Estimates for ideal, clean interfaces

| compound | theory | remark | work of separation [J/m²] |
|---|---|---|---|
| TiAl (101) on Si-terminated X1 oxyorthosilicate-type La2SiO5 (010) | surrogate r2SCAN+rVV10 | this method failed a lab check: a work of adhesion's change between two substrates | 1.19 |